# Values estimated by a neural network for possibly hypothetical materials (not simulated directly)

* La6ZrRu2N11 in I4/mcm: ML-r2SCAN+rVV10 bulk modulus K 154 GPa
* Tb2Rh2Ge in C2/c, (010) facet: ML-DFT-r2SCAN γ_surf 1.3 J/m^2